Estimates for ideal, clean interfaces

Q: What does ML-r2SCAN+rVV10 give for Fm-3m PtIn2(111) on P-3m1 Ag2BaS2(0001) (remark: this method failed a lab check: work of separation)?
A: The work of separation per unit area is 1.4 J/m^2.

Q: What does ML-r2SCAN+rVV10 give for a film of Ti(0001) [P6_3/mmc] on BaNbO3(100) [Pm-3m]?
A: The work of separation per unit area is 3.3 J/m^2.

Task: estimate the ML-r2SCAN+rVV10 result for a film of CoAl(111) [Pm-3m] on Nb5Se4(100) [I4/m].
Answer: work of separation per unit area 2.3 J/m^2

Q: What does ML-r2SCAN+rVV10 give for a film of Rh(110) [Fm-3m] on ZnSe(111)B [F-43m] (remark: this method failed a lab check: work of separation)?
A: The work of separation per unit area is 2 J/m^2.

Task: estimate the ML-r2SCAN+rVV10 result for a film of Ag2F(10-10) [P-3m1] on Mo2N(100) [I4_1/amd].
Answer: work of separation per unit area 2.1 J/m^2

Task: estimate the ML-r2SCAN+rVV10 result for Pa-3 MgTe2(100) on Fm-3m Mg2Sn(110).
Answer: work of separation per unit area 0.7 J/m^2

Q: What does ML-r2SCAN+rVV10 give for F-43m GaSb(110) on P63mc CdSe(11-20)?
A: The work of separation per unit area is 0.4 J/m^2.

Q: What does ML-r2SCAN+rVV10 give for a film of NbSb2(20-1) [C2/m] on PbCl2(001) [Pnma] (remark: this method failed a lab check: work of separation)?
A: The work of separation per unit area is 0.4 J/m^2.

Task: estimate the ML-r2SCAN+rVV10 result for a film of Cu2GeS3(010) [Cc] on Ta3N5(001) [Cmcm].
Answer: work of separation per unit area 1.5 J/m^2

Task: estimate the ML-r2SCAN+rVV10 result for a film of IrSi(010) [Pnma] on W(100) [Im-3m].
Answer: work of separation per unit area 4.6 J/m^2

Q: What does ML-r2SCAN+rVV10 give for Fm-3m LaMg3(110) on R-3m Bi(01-12)?
A: The work of separation per unit area is 1.5 J/m^2.

Q: What does ML-r2SCAN+rVV10 give for a film of YGa2(10-11) [P6/mmm] on ZnCl2(100) [Pna2_1] (remark: this method failed a lab check: work of separation)?
A: The work of separation per unit area is 1 J/m^2.

Task: estimate the ML-r2SCAN+rVV10 result for a film of CuS(0001) [P6_3/mmc] on NaRhO2(0001) [R-3m] (remark: this method failed a lab check: work of separation).
Answer: work of separation per unit area 1.1 J/m^2

Task: estimate the ML-r2SCAN+rVV10 result for a film of Pt2Ge(10-10) [P-62m] on NiGe(001) [Pnma].
Answer: work of separation per unit area 2.8 J/m^2

Task: estimate the ML-r2SCAN+rVV10 result for a film of PdSi(101) [Pnma] on Cu2CdGeTe4(001) [I-42m] (remark: this method failed a lab check: work of separation).
Answer: work of separation per unit area 1.1 J/m^2

Q: What does ML-r2SCAN+rVV10 give for a film of Pt6Si5(001) [P2_1/m] on PdCu3(100) [Pm-3m]?
A: The work of separation per unit area is 3.5 J/m^2.